Task: estimate the ML-DFT (r2SCAN) result for TaTi10PdN5 in P4/mmm.
Answer: intrinsic resistivity at 300 K 46 μΩ cm

Task: estimate the ML-DFT (r2SCAN) result for Co₂MgLa in Amm2.
Answer: intrinsic resistivity at 300 K 92 μΩ cm

Q: What does ML-DFT-PBEsol give for LaIr6Ru4 in P-6m2?
A: The intrinsic resistivity at 300 K is 38 μΩ cm.

Task: estimate the ML-DFT (r2SCAN) result for PdGe₄ in P3₁21.
Answer: intrinsic resistivity at 300 K 74 μΩ cm

Task: estimate the ML-DFT-PBEsol result for CaYb6Eu3Sc2 in P3m1.
Answer: intrinsic resistivity at 300 K 69 μΩ cm

Q: What does ML-DFT (r2SCAN) give for CuGeOs3Au13 in Cm?
A: The intrinsic resistivity at 300 K is 30 μΩ cm.

Task: estimate the ML-PBEsol with spin–orbit coupling result for NiWP₂ in P6₃/mmc.
Answer: intrinsic resistivity at 300 K 24 μΩ cm

Task: estimate the ML-DFT (r2SCAN) result for BaCdBi in P6/mmm.
Answer: intrinsic resistivity at 300 K 99 μΩ cm

Task: estimate the ML-DFT (r2SCAN) result for ZnYGe₂ in I4/mmm.
Answer: intrinsic resistivity at 300 K 35 μΩ cm

Q: What does ML-DFT (r2SCAN) give for Hf4Co4Si7 in I4/mmm?
A: The intrinsic resistivity at 300 K is 59 μΩ cm.

Task: estimate the ML-DFT-PBEsol result for Hf3GaN in Cmcm.
Answer: intrinsic resistivity at 300 K 30 μΩ cm

Task: estimate the ML-DFT (r2SCAN) result for Ru₂PdGe₂ in Pmm2.
Answer: intrinsic resistivity at 300 K 35 μΩ cm

Q: What does ML-DFT (r2SCAN) give for ZnVCa₂ in P2₁/m?
A: The intrinsic resistivity at 300 K is 76 μΩ cm.

Task: estimate the ML-DFT-PBEsol result for Pd12Au3Sn in P4/mmm.
Answer: intrinsic resistivity at 300 K 15 μΩ cm

Task: estimate the ML-DFT (r2SCAN) result for Mn₈CrZr₃ in P3̄.
Answer: intrinsic resistivity at 300 K 131 μΩ cm

Task: estimate the ML-DFT-PBEsol result for InCoY₂ in Imm2.
Answer: intrinsic resistivity at 300 K 80 μΩ cm